ML-r2SCAN with HSE06 band edges predicts that a Ge dopant on an In site in Ag2BInS4 [I-4] (in the growth environment that most promotes this defect) (remark: further charges may be stable) has a formation energy with Fermi level in mid gap of 0.59 eV.
ML-r2SCAN meta-GGA gives B8Ba3Ir8Y [P2_1/m] an estimated band gap of 0.00 eV.
ML-r2SCAN+rVV10 with HSE06 band edges gives X1-La2SiO5 (100) deposited on grossite CaAl4O7 (100) a valence offset (film less substrate) of 0.36 eV.
ML-r2SCAN meta-GGA predicts that La3Se2 [P6_3/mmc] has an energy of formation of -1.71 eV/atom.
ML-r2SCANh gives Ag7MnMoV7F48 [C2/m] an energy of formation of -2.65 eV/atom.
ML-r2SCAN meta-GGA gives glassy Hf16.8Nb10.1Si4.7O68.4 (remark: a learned potential made the glass) a static dielectric constant of 16.3.
ML-r2SCAN+rVV10 gives glassy GePTeSe (atomic ratio Ge:P:Te:Se = 14:29:40:17) (remark: a learned potential made the glass) a Young's modulus of 20.6 GPa.
ML-HSE06 hybrid DFT gives a Zr dopant on a Ta site in O4TaY [C2/c] (remark: further charges may be stable) a transition level above valence band (0/-1) of 0.80 eV.
ML-r2SCAN+rVV10 predicts that glassy GaPSeS (atomic ratio Ga:P:Se:S = 14:19:56:11) (remark: a learned potential made the glass) has a density of 3.86 g/cm³.
ML-r2SCAN meta-GGA gives As2Zn3 [P6_3/mmc] (remark: without LO-TO splitting) a top optical phonon of 242 cm-1.
ML-r2SCAN+rVV10 predicts that monolayer HfSe2 in contact with TiN (100) has a unrelaxed work of separation of 0.90 J/m².
ML-r2SCAN+rVV10 predicts that GeS [Fm-3m] has a mean linear thermal expansion at 300 K of 23.0 ppm/K.
ML-r2SCAN meta-GGA predicts that a (021) slab of Sb5Te3 [Pnma] has a work function of 4.49 eV.
ML-r2SCAN+rVV10 predicts that cubic K2PdCl6 (111) on a trigonal Er2O2Se (0001) substrate (remark: this method failed a lab check) has a work of separation of 0.49 J/m².
ML-r2SCAN meta-GGA gives the CaAu5/O-terminated diamond (110) interface an interface energy of 1.45 J/m².
ML-r2SCAN meta-GGA gives Mn5Si3 [Cmmm] a shear modulus of 90 GPa.
ML-r2SCAN meta-GGA predicts that PbSiC2 [Pna21] has an electronic permittivity by r2SCAN of 9.3.
ML-DFT (PBEsol) predicts that the (001) surface of CuCrO3 [P-1] has a surface energy of 0.82 J/m2.
ML-r2SCAN+rVV10 with HSE06 band edges predicts that cubic Y2Ti2O7 (100) deposited on sillenite Bi12GeO20 (100) has a valence offset (film less substrate) of -0.50 eV.
ML-r2SCAN meta-GGA gives the (001) surface of MnGeS3 [C2/m] a surface energy of 0.05 J/m2.
ML-r2SCAN with HSE06 band edges gives As on S's site in In2GeS4 [Pnma] (remark: further charges may be stable) a transition level above valence band (0/-1) of 0.39 eV.
ML-r2SCAN on a learned potential's paths gives interstitial Sn diffusion in Ge4La2Rh3Sn [P-4m2] (path: the easiest) a migration barrier of 0.35 eV.
ML-r2SCAN+rVV10 predicts that Ag5Mg2S4Se8Sn3Tl [I-4] has a mean lattice thermal conductivity with one isotope of each element at 300 K by the Boltzmann equation in r2SCAN of 0.43 W/(m K).
ML-DFT (PBEsol) predicts that a (210) slab of Cr2LaO6Th2 [I4/mmm] has a work function of 2.80 eV.